Estimated by a model fitted to DFT

With estimated HSE06, we obtain for W on Hf's site next to interstitial Be in HfO2 (space group Pca21) a binding energy (positive if they attract) (W_Hf(+2) + Be_i(+2) → W_Hf–Be_i(+4)) of -0.29 eV.
With ML-predicted HSE06, we obtain for lanthanum replacing indium adjacent to niobium replacing indium (La<sub>In</sub>–Nb<sub>In</sub>) in indium phosphide (InP) (remark: shallow levels aren't counted) a transition level above valence band (+2/+1) of 0.77 eV.
With estimated r2SCAN, we obtain for Ge migration by the interstitial mechanism in LiTaO3 (space group R3c) (rhombohedral, charge +2) a migration barrier of 1.34 eV.
With ML-predicted HSE06, we obtain for beryllium interstitial migration in zircon-type ZrSiO<sub>4</sub> (doubly positive) a migration barrier of 0.39 eV.
Calculations on Au on Si's site next to Sc on Si's site in 4H-SiC (space group P63mc) with ML-estimated HSE06 yield a binding energy (positive if they attract) (Au_Si(-1) + Sc_Si(-1) → Au_Si–Sc_Si(-2)) of -0.15 eV.
Calculations on bismuth interstitial migration in orthorhombic disilicon dinitride oxide (singly positive) with ML-estimated r2SCAN yield a migration barrier of 0.99 eV.
With estimated HSE06, we obtain for tungsten replacing aluminum adjacent to tungsten replacing aluminum (W<sub>Al</sub>–W<sub>Al</sub>) in aluminum nitride (AlN) a binding energy (positive if they attract) (W_Al(-1) + W_Al(0) → W_Al–W_Al(-1)) of 1.3 eV.
Calculations on Te on P's site next to interstitial K in zinc-blende GaP (space group F-43m) with ML-predicted HSE06 yield a binding energy (positive if they attract) (between neutral defects) of -0.24 eV.
Calculations on arsenic replacing oxygen adjacent to potassium replacing tin (As<sub>O</sub>–K<sub>Sn</sub>) in alpha-tin monoxide with estimated HSE06 yield a binding energy (positive if they attract) (between neutral defects) of 0.6 eV.
Calculations on Al on Zn's site next to interstitial Cr in wurtzite ZnO (space group P63mc) with ML-estimated HSE06 yield a binding energy (positive if they attract) (Al_Zn(+1) + Cr_i(0) → Al_Zn–Cr_i(+1)) of -0.02 eV.
Calculations on a chromium interstitial defect adjacent to a nitrogen interstitial defect (Cr<sub>i</sub>–N<sub>i</sub>) in HZO (HfZrO<sub>4</sub>) (space group Pc) (compositionally ordered alloy) with ML-HSE06 yield a binding energy (positive if they attract) (Cr_i(+2) + N_i(+1) → Cr_i–N_i(+3)) of 0.53 eV.
With ML-HSE06, we obtain for antimony replacing yttrium adjacent to a copper interstitial defect (Sb<sub>Y</sub>–Cu<sub>i</sub>) in cubic yttrium oxide (space group Ia-3) (remark: shallow levels aren't counted) a transition level below conduction band (+3/+1) of 2.82 eV.
With surrogate HSE06, we obtain for barium replacing gallium adjacent to strontium replacing gallium (Ba<sub>Ga</sub>–Sr<sub>Ga</sub>) in CuAu-type InGaAs<sub>2</sub> (compositionally ordered alloy) a binding energy (positive if they attract) (Ba_Ga(+1) + Sr_Ga(-1) → Ba_Ga–Sr_Ga(0)) of 0.46 eV.
Calculations on a substitutional oxygen dopant adjacent to a manganese interstitial defect (O<sub>C</sub>–Mn<sub>i</sub>) in carbon (C) (space group Fd-3m) with surrogate HSE06 (remark: shallow levels aren't counted) yield a transition level above valence band (+2/+1) of 0.15 eV.
Calculations on arsenic replacing silicon adjacent to beryllium replacing silicon (As<sub>Si</sub>–Be<sub>Si</sub>) in zinc blende SiGe (space group F-43m) (compositionally ordered alloy) with surrogate HSE06 yield a binding energy (positive if they attract) (Fermi level at mid-gap) of 0.58 eV.
With ML-estimated HSE06, we obtain for P on Si's site next to interstitial Mn in β-Si3N4 (space group P63/m) a binding energy (positive if they attract) (P_Si(+1) + Mn_i(+2) → P_Si–Mn_i(+3)) of -1.25 eV.